{"compound": "P1 Rh4 Zn3", "space_group": "P1, no. 1", "method": "ML-r2SCAN", "compression modulus [GPa]": 191}
{"compound": "trigonal Sb₂Te(0001) contact to tetragonal PrSF(001)", "method": "ML-r2SCAN+rVV10 with HSE06 band edges", "remark": "this method failed a lab check; 4f levels left out", "Schottky barrier Φn [eV]": 0.04}
{"compound": "La3Rh4Si4", "space_group": "Immm", "system": "neutral Rh vacancy, Rh-rich", "method": "ML-r2SCAN", "defect formation enthalpy ΔHf [eV]": 2.19}
{"compound": "cubic BAs(110)/tetragonal LaOF(100) heterostructure", "method": "ML-r2SCAN+rVV10 with HSE06 band edges", "valence band step from LaOF to BAs [eV]": 0.79}
{"compound": "Mg3 Se1", "space_group": "P6₃/mcm, no. 193", "method": "ML-r2SCAN", "shear modulus μ [GPa]": 15.7}
{"compound": "Na2 O6 Te1 Ti1", "space_group": "Pnn2, no. 34", "system": "(1 0 0) face", "method": "ML-r2SCAN", "E_ads(N) from r2SCAN [eV]": 2.16}
{"compound": "amorphous Nb52B26Si22 oxide", "method": "ML-r2SCAN with HSE06's shift", "remark": "a learned potential made the glass; this method failed a lab check", "predicted Tauc optical gap [eV]": 4.42}
{"compound": "Ca10TiSnO8(BO3)4", "space_group": "C2/m", "method": "ML-r2SCAN", "predicted band gap [eV]": 3.56}
{"compound": "Ga7 Gd24 O48 Y1", "space_group": "Cm, no. 8", "method": "ML-HSE06", "predicted band gap [eV]": 5.19}
{"compound": "Sn on GaN(0001)", "method": "ML-r2SCAN", "energy per unit interface area [J m-2]": 1.13}
{"compound": "Ca2IrH5", "space_group": "I4mm", "method": "ML-r2SCAN", "electron band mass [mₑ]": 0.69}
{"compound": "InPt/a-HfSiO₄ interface, with 7 interfacial O atoms per nm²", "method": "ML-r2SCAN", "remark": "a learned potential made the glass; this method failed a lab check", "effective work function (EWF) [eV]": 5.48}